# Machine-learning estimates for materials that may not exist

| Crystal | Theory | Remark | Interfacial work of separation [J m⁻²] |
|---|---|---|---|
| body-centered cubic Li(110) on a hexagonal La(0001) substrate | ML-r2SCAN+rVV10 | this method failed a lab check | 1.23 |
| face-centered cubic Al(111) on a tetragonal Mo3B2(100) substrate | ML-r2SCAN+rVV10 | this method failed a lab check | 4.14 |
| P63/mmc MnSb(10-10) on R-3m PdCoO2(0001) | ML-r2SCAN+rVV10 | this method failed a lab check | 3.36 |
| monoclinic TaSb2(001) on a cubic ZnS(100) substrate, fit 2 | ML-r2SCAN+rVV10 | this method failed a lab check | 1.78 |
| trigonal SiO2(10-10) on a monoclinic ZnSiO3(010) substrate | ML-r2SCAN+rVV10 | this method failed a lab check | 2.77 |
| B2 SmRh(110) on a cubic YH2(111) substrate | ML-r2SCAN+rVV10 | this method failed a lab check | 1.73 |
| defect chalcopyrite ZnAl2Te4(100) on a tetragonal Ba2SnO4(001) substrate | ML-r2SCAN+rVV10 | this method failed a lab check | 0.19 |
| P-421c Pd4S(001) on P4/nmm NdOBr(001) | ML-r2SCAN+rVV10 | this method failed a lab check | 0.77 |
| hexagonal Ho(0001) on a zircon-type HfSiO4(100) substrate | ML-r2SCAN+rVV10 | this method failed a lab check | 1.88 |
| cubic BaF2(110) on a cubic CoSi2(111) substrate | ML-r2SCAN+rVV10 | this method failed a lab check | 0.66 |
| hexagonal Zr(10-10) on an orthorhombic BaAg2(011) substrate | ML-r2SCAN+rVV10 | this method failed a lab check | 1.79 |
| P4/nmm CaHCl(001) on I-42d CuAlS2(110) | ML-r2SCAN+rVV10 | this method failed a lab check | 0.21 |
| hexagonal Cr2AlC(0001) on a trigonal SrMg2As2(0001) substrate | ML-r2SCAN+rVV10 | this method failed a lab check | 2.07 |
| orthorhombic CaTiO3(001) on a tetragonal W2B(001) substrate | ML-r2SCAN+rVV10 | this method failed a lab check | 2.71 |
| hexagonal Cr2AlC(0001) on a Zn2GeO4(010) [Pnma] substrate | ML-r2SCAN+rVV10 | this method failed a lab check | 2.65 |
| TiSi2(001) [Fddd] on a hexagonal WS2(0001) substrate | ML-r2SCAN+rVV10 | this method failed a lab check | 0.61 |
| trigonal CaMg2Bi2(0001) on an orthorhombic Sr3Sn2O7(100) substrate | ML-r2SCAN+rVV10 | this method failed a lab check | 1.06 |
| cubic PbTe(100) on a cubic BaSnO3(110) substrate | ML-r2SCAN+rVV10 | this method failed a lab check | 0.68 |
| hexagonal WC(11-20) on a D0a Cu3Al(001) substrate | ML-r2SCAN+rVV10 | this method failed a lab check | 3.45 |
| tetragonal CsAuCl3(001) on a cubic SrTe(100) substrate | ML-r2SCAN+rVV10 | this method failed a lab check | 0.29 |
| I4/mmm Hf3Te2(001) on Fm-3m Co(100), fit 3 | ML-r2SCAN+rVV10 | this method failed a lab check | 1.24 |
| rhombohedral GaBO3(10-14) on a rhombohedral Al2O3(01-12) substrate | ML-r2SCAN+rVV10 | this method failed a lab check | 1.41 |
| orthorhombic YSi(010) on a fcc Cu(100) substrate, fit 2 | ML-r2SCAN+rVV10 | this method failed a lab check | 2.30 |
| face-centered cubic Al(110) on a tetragonal Y2BiO2(001) substrate | ML-r2SCAN+rVV10 | this method failed a lab check | 2.10 |
| P-3m1 SrMg2Bi2(0001) on Fd-3m Si(111), fit 2 | ML-r2SCAN+rVV10 | this method failed a lab check | 1.49 |
| face-centered cubic Pd(100) on a rhombohedral CuGaO2(01-12) substrate | ML-r2SCAN+rVV10 | this method failed a lab check | 1.63 |
| face-centered cubic Pt(110) on a monoclinic Li3TaO4(001) substrate, fit 2 | ML-r2SCAN+rVV10 | this method failed a lab check | 1.31 |
| P63/mmc Pt2Si3(0001) on P63/m Nb3S4(10-10) | ML-r2SCAN+rVV10 | this method failed a lab check | 1.86 |
| hexagonal Co(0001) on an orthorhombic CsO(010) substrate | ML-r2SCAN+rVV10 | this method failed a lab check | 0.92 |
| Fm-3m Pd(100) on Fm-3m TbN(100) | ML-r2SCAN+rVV10 | this method failed a lab check | 2.35 |
| face-centered cubic Au(100) on an orthorhombic RbO(011) substrate, fit 2 | ML-r2SCAN+rVV10 | this method failed a lab check | 0.60 |
| trigonal Co2AlSi2(0001) on an orthorhombic PdP2O6(210) substrate | ML-r2SCAN+rVV10 | this method failed a lab check | 1.66 |